Predictions of a model fitted to DFT for known or invented materials (not calculations)

ML-r2SCAN on a learned potential's paths run on tetragonal MnMo₄Si₃ [I4/mcm, #140], vacancy-mediated silicon self-diffusion, path: the easiest finished: E_mig = 0.9 eV
ML-r2SCAN+rVV10 on a learned potential's paths run on monoclinic SnNa₂Se₃ [Cc, #9], vacancy-mediated sodium self-diffusion, ion charge: 1, path: the easiest finished: E_mig = 0.3 eV
ML-HSE06 on a learned potential's paths run on monoclinic Sc₃SrBO₇ [Pm, #6], vacancy-mediated strontium self-diffusion, ion charge: 2, path: the easiest finished: E_mig = 2.1 eV
ML-r2SCAN+rVV10 on a learned potential's paths run on trigonal MgY₆Si₂S₁₄ [P3, #143], sulfur diffusing interstitially, path: the easiest finished: E_mig = 0.4 eV
ML-HSE06 on a learned potential's paths run on cubic MgLiF₃ [Pm-3m, #221], fluorine diffusing interstitially, ion charge: -1, path: the easiest finished: E_mig = 0.1 eV
ML-HSE06 on a learned potential's paths run on tetragonal Zn₂TeSe [P-4m2, #115], zinc diffusing interstitially, ion charge: 2, path: the easiest finished: E_mig = 0.4 eV
ML-r2SCAN on a learned potential's paths run on tetragonal AgSc₃N [P4/mbm, #127], vacancy-mediated nitrogen self-diffusion, path: the easiest finished: E_mig = 3.2 eV
ML-r2SCAN on a learned potential's paths run on Y4PtGe8 [Pmm2], Pt migration by the interstitial mechanism, path: the easiest finished: E_mig = 0.8 eV
ML-r2SCAN on a learned potential's paths run on RuSi2O6 [C2/c], Si migration by the vacancy mechanism, charge: 2, path: the easiest finished: E_mig = 2.1 eV
ML-HSE06 on a learned potential's paths run on monoclinic Ga₄BaO₇ [C2/c, #15], barium diffusing interstitially, ion charge: 2, path: the easiest finished: E_mig = 0.6 eV
ML-r2SCAN on a learned potential's paths run on Ti9N [Cmmm], N migration by the vacancy mechanism, path: the easiest finished: E_mig = 2.6 eV
ML-r2SCAN on a learned potential's paths run on tetragonal Sn₂Ca₃O₆ [I4/mmm, #139], calcium diffusing interstitially, ion charge: 2, path: the easiest finished: E_mig = 0.7 eV
ML-r2SCAN+rVV10 on a learned potential's paths run on monoclinic Pd₂O₅S [C2/m, #12], oxygen diffusing interstitially, path: the easiest finished: E_mig = 0.9 eV
ML-r2SCAN on a learned potential's paths run on La2O3 [Ia-3], La migration by the interstitial mechanism, charge: 3, path: the easiest finished: E_mig = 1.1 eV
ML-HSE06 on a learned potential's paths run on orthorhombic ZnSiAs₂ [Pna2₁, #33], zinc diffusing interstitially, ion charge: 2, path: the easiest finished: E_mig = 0.3 eV
ML-r2SCAN on a learned potential's paths run on orthorhombic MnZnSrSe₃ [Cmcm, #63], vacancy-mediated manganese self-diffusion, ion charge: 1, path: the easiest finished: E_mig = 1.0 eV
ML-HSE06 on a learned potential's paths run on triclinic C₁₆H₁₆ClN₃O₄ [P-1, #2], vacancy-mediated oxygen self-diffusion, ion charge: -2, path: the easiest finished: E_mig = 1.0 eV
ML-HSE06 on a learned potential's paths run on Zn3CuSe3S [P-1], Se migration by the interstitial mechanism, path: the easiest finished: E_mig = 0.4 eV
ML-r2SCAN on a learned potential's paths run on tetragonal IrBaGe [P4/nmm, #129], vacancy-mediated barium self-diffusion, path: the easiest finished: E_mig = 1.1 eV
ML-r2SCAN on a learned potential's paths run on hexagonal InAs [P-6m2, #187], vacancy-mediated arsenic self-diffusion, path: the easiest finished: E_mig = 1.3 eV
ML-r2SCAN on a learned potential's paths run on Mn3Pd [P4/mmm], Pd migration by the vacancy mechanism, path: the easiest finished: E_mig = 1.2 eV
ML-r2SCAN+U on a learned potential's paths run on triclinic Hg₂Cd₄Mn₃O₁₂ [P1, #1], oxygen diffusing interstitially, path: the easiest finished: E_mig = 1.1 eV
ML-HSE06 on a learned potential's paths run on orthorhombic InZn₃AgS₅ [C222₁, #20], zinc diffusing interstitially, ion charge: 1, path: the easiest finished: E_mig = 0.7 eV
ML-r2SCAN on a learned potential's paths run on trigonal Ge₆O [P-31c, #163], vacancy-mediated oxygen self-diffusion, path: the easiest finished: E_mig = 1.7 eV